Rough figures, taken from calculations and perturbed at random

| Formula | System | Theory | +1/0 charge-state transition energy above the VBM [eV] |
|---|---|---|---|
| α-quartz SiO2 | substitutional Hf on the Si sublattice paired with substitutional N on the O sublattice | approximate HSE06 | 1.58 |